Surrogate-model predictions

Al2O3 (R-3c), As migration by the vacancy mechanism, corundum, on O's site, paired with a vacancy of O, charge +1 / surrogate r²SCAN / migration barrier: 2.96 eV
3C-silicon carbide, (V(C)–Se(C)) defect complex / estimated HSE / binding energy (positive if they attract) (between neutral defects): 1.54 eV
β-gallium oxide (C2/m, no. 12), (Li(i)–P(Ga)) defect complex / ML-predicted HSE / binding energy (positive if they attract) (P_Ga(+2) + Li_i(+1) → P_Ga–Li_i(+3)): -0.56 eV
GaN (gallium nitride), (Cu(i)–Re(Ga)) defect complex / ML-HSE / binding energy (positive if they attract) (Re_Ga(-1) + Cu_i(+1) → Re_Ga–Cu_i(0)): 1.3 eV
monoclinic hafnium oxide (P21/c, no. 14), (Cr(i)–N(O)) defect complex / ML-predicted HSE / binding energy (positive if they attract) (N_O(-1) + Cr_i(-1) → N_O–Cr_i(-2)): -0.06 eV
ZnO (zinc oxide), (Fe(i)–Cd(Zn)) defect complex / surrogate HSE (remark: shallow levels aren't counted) / transition level above valence band (+3/+2): 0.27 eV
zinc-blende ZnS, diffusion of interstitial Co, neutral charge state / ML-estimated r²SCAN / migration barrier: 0.45 eV
anatase titanium dioxide (I41/amd, no. 141), (B(Ti)–B(Ti)) defect complex / ML-predicted HSE / binding energy (positive if they attract) (between neutral defects): 0.93 eV
rutile germanium dioxide (P42/mnm, no. 136), (Ca(Ge)–C(Ge)) defect complex / ML-predicted HSE (remark: shallow levels aren't counted) / transition level above valence band (-1/-2): 1.64 eV
MgO (magnesium oxide), (In(Mg)–C(O)) defect complex / ML-predicted HSE / binding energy (positive if they attract) (between neutral defects): 3.83 eV
AlN (aluminum nitride), (Ni(i)–H(i)) defect complex / ML-estimated HSE (remark: shallow levels aren't counted) / transition level above valence band (+3/+2): 0.53 eV
Si (silicon), (H(i)–Cl(i)) defect complex / ML-HSE / binding energy (positive if they attract) (Cl_i(+1) + H_i(-1) → Cl_i–H_i(0)): 1.72 eV
CuAu-I ordered InGaAs2 (P-4m2, no. 115), (Cr(i)–Nb(In)) defect complex, alloy with ordered site occupancy / ML-predicted HSE / binding energy (positive if they attract) (Nb_In(0) + Cr_i(+2) → Nb_In–Cr_i(+2)): 0.45 eV
GaAs (F-43m), W migration by the interstitial mechanism, zinc-blende, charge +3 / ML-r²SCAN / migration barrier: 1.56 eV
HfZrO4 (HZO) (Pc, no. 7), (Na(Zr)–Ga(Hf)) defect complex, alloy with ordered site occupancy / ML-predicted HSE / binding energy (positive if they attract) (between neutral defects): 1.14 eV
α-quartz SiO2 (P3221), Nb on Si's site next to Zr on Si's site / estimated HSE / binding energy (positive if they attract) (Fermi level at the valence band's top): 0.13 eV
InP (indium phosphide), (Cr(i)–C(In)) defect complex / ML-estimated HSE / binding energy (positive if they attract) (C_In(+1) + Cr_i(0) → C_In–Cr_i(+1)): 1.03 eV
CaF2 (calcium fluoride) (Fm-3m, no. 225), (N(F)–Mg(Ca)) defect complex / estimated HSE / binding energy (positive if they attract) (Mg_Ca(0) + N_F(+2) → Mg_Ca–N_F(+2)): 0.84 eV
monoclinic zirconia (P21/c, no. 14), (Fe(i)–F(i)) defect complex / ML-HSE (remark: shallow levels aren't counted) / transition level above valence band (0/-1): 3.91 eV
diamond-cubic Ge (Fd-3m), C on Ge's site next to interstitial C / ML-predicted HSE / binding energy (positive if they attract) (Fermi level at mid-gap): 1.49 eV
C (carbon) (Fd-3m, no. 227), (Zr(C)–Ge(C)) defect complex / ML-HSE / binding energy (positive if they attract) (Ge_C(0) + Zr_C(+1) + h⁺ → Ge_C–Zr_C(+2)): -0.35 eV
orthorhombic nickel monosilicide, vacancy-mediated In diffusion on the Ni sublattice / ML-estimated r²SCAN / migration barrier: 2.59 eV
zinc-blende GaP (F-43m), vacancy of Ga next to interstitial Co / ML-estimated HSE / binding energy (positive if they attract) (v_Ga(-1) + Co_i(+1) → v_Ga–Co_i(0)): 1.44 eV